Surrogate-model predictions

ML-predicted r²SCAN+rVV10 predicts that CsCl-type NdCd(100)/monoclinic Li₃TaO₄(001) (remark: this method failed a lab check: work of separation) has a W_sep of 1.27 J/m^2.